Machine-learning estimates, not calculations

Compound, Functional, Work of separation [J/m^2]
L21 Co2MnSn(100)/cubic Fe(100) stack, ML-estimated r2SCAN+rVV10, 5.03
cubic Si(100)/tetragonal Sr3Ti2O7(001) stack, ML-estimated r2SCAN+rVV10, 2.16